Formula & Method & Remark & Hole barrier from the first layer into the second [eV] \\
\hline
CdSe/AlGaAs (31.25% Al) heterostructure, strained to InP (001) & ML-HSE06 + spin-orbit coupling & this method failed a lab check & -0.72 \\